Estimates for ideal, clean interfaces

Compound & Functional & Remark & Result \\
\hline
P4/nmm BiOBr(001) on Fd-3m MgAl2O4(100) & surrogate r2SCAN+rVV10 & - & separation work 0.74 J/m2 \\
film of PbFCl-type NdSF(001) on tetragonal AlInP$_{2}$(112) [zincblende (110)] & surrogate r2SCAN+rVV10 & - & separation work 0.6 J/m2 \\
film of TiO$_{2}$(100) [P4$_{2}$/mnm] on rhombohedral BiAlO$_{3}$(11-20) & surrogate r2SCAN+rVV10 & - & separation work 2.27 J/m2 \\
film of hexagonal Pt$_{2}$B(0001) on bcc Li(110) & surrogate r2SCAN+rVV10 & - & separation work 2.87 J/m2 \\
Fm-3m CaSe(100) on F-43m InSb(100) & surrogate r2SCAN+rVV10 & - & separation work 0.39 J/m2 \\
film of L12 NbRh$_{3}$(100) on TiSi$_{2}$(001) [Cmcm] & surrogate r2SCAN+rVV10 & - & separation work 4.54 J/m2 \\
film of tetragonal Cr$_{5}$B$_{3}$(101) on L10 NbIr(110) & surrogate r2SCAN+rVV10 & - & separation work 5.8 J/m2 \\
P63/mmc Tc(10-11) on I-42m Zr3GeO8(001) & surrogate r2SCAN+rVV10 & this method failed a lab check: work of separation & separation work 2.08 J/m2 \\
Mo-ended Mo$_{3}$Si(110) with a Pt(111) overlayer & surrogate r2SCAN+rVV10 & this method has passed no lab check, and failed one on pairs that react & ideal work of separation (W$_{sep}$) 5.02 J/m2 \\
film of pyrite-type RuSe$_{2}$(100) on trigonal TiS$_{2}$(0001) & surrogate r2SCAN+rVV10 & - & separation work 0.37 J/m2 \\
R-3m PtCoO2(01-12) on Im-3m K(110) & surrogate r2SCAN+rVV10 & - & separation work 1.2 J/m2 \\
film of cubic Nb$_{3}$Ge(110) on fcc Ag(111) & surrogate r2SCAN+rVV10 & - & separation work 2.6 J/m2 \\